Surrogate-model predictions

R-3m PtTe(0001) on Pm-3m MgAu(111) by surrogate r²SCAN+rVV10 => work of separation (WoS) 1.1 J m-2
Pd4S(100)/trigonal Si3N4(10-10) by surrogate r²SCAN+rVV10 (remark: this method failed a lab check: work of separation) => work of separation (WoS) 2.4 J m-2
NiSb(10-10)/RbTmS2(0001) by surrogate r²SCAN+rVV10 (remark: this method failed a lab check: work of separation) => work of separation (WoS) 0.3 J m-2
RbTmO2(10-14)/TlF(001) by surrogate r²SCAN+rVV10 => work of separation (WoS) 0.6 J m-2
P21/m TiS3(001) on Fm-3m Xe(110) by surrogate r²SCAN+rVV10 => work of separation (WoS) 0.1 J m-2
Pmmn CuTe(001) on P4/mbm Hf3Ge2(110) by surrogate r²SCAN+rVV10 => work of separation (WoS) 1.5 J m-2
LaCd(100)/BaSiN2(010) by surrogate r²SCAN+rVV10 (remark: this method failed a lab check: work of separation) => work of separation (WoS) 0.6 J m-2
LiBr(100)/Sr2TiO4(110) by surrogate r²SCAN+rVV10 => work of separation (WoS) 0.5 J m-2
NbC(100)/SnO2(100) by surrogate r²SCAN+rVV10 (remark: this method failed a lab check: work of separation) => work of separation (WoS) 1.6 J m-2
R-3m KYS2(10-14) on Fm-3m SnTe(110) by surrogate r²SCAN+rVV10 => work of separation (WoS) 0.5 J m-2
Ti2N(110)/NbB(111) by surrogate r²SCAN+rVV10 => work of separation (WoS) 4.1 J m-2
TiGe2(111)/Mo2N(101) by surrogate r²SCAN+rVV10 => work of separation (WoS) 4 J m-2
Ti2InN(0001)/NbSb2(001) by surrogate r²SCAN+rVV10 => work of separation (WoS) 4 J m-2
cubic CuI(110)/MgF2(110) by surrogate r²SCAN+rVV10 => work of separation (WoS) 0.2 J m-2
ZrSi2(010)/t-HfO2(100) by surrogate r²SCAN+rVV10 (remark: this method failed a lab check: work of separation) => work of separation (WoS) 1.8 J m-2
SrTl(111)/Ge2ON2(100) by surrogate r²SCAN+rVV10 (remark: this method failed a lab check: work of separation) => work of separation (WoS) 3 J m-2
Al(110)/LaCuOSe(100) by surrogate r²SCAN+rVV10 (remark: this method failed a lab check: work of separation) => work of separation (WoS) 1.5 J m-2
Au(111)/PdAs2(110) by surrogate r²SCAN+rVV10 => work of separation (WoS) 1.7 J m-2
KHoS2(10-14)/Cu2HgSiTe4(110) by surrogate r²SCAN+rVV10 => work of separation (WoS) 0.5 J m-2
TaC(100)/Ti4O5(001) by surrogate r²SCAN+rVV10 => work of separation (WoS) 2.4 J m-2
Li(110)/K2S(110) by surrogate r²SCAN+rVV10 (remark: this method failed a lab check: work of separation) => work of separation (WoS) 0.5 J m-2
NdGa2(0001)/Cu2CdSiTe4(110) by surrogate r²SCAN+rVV10 (remark: this method failed a lab check: work of separation) => work of separation (WoS) 1.9 J m-2
ThTe(110)/LaSeF(10-10) by surrogate r²SCAN+rVV10 (remark: this method failed a lab check: work of separation) => work of separation (WoS) 1 J m-2
TmTl(110)/Mg(0001) by surrogate r²SCAN+rVV10 => work of separation (WoS) 1.5 J m-2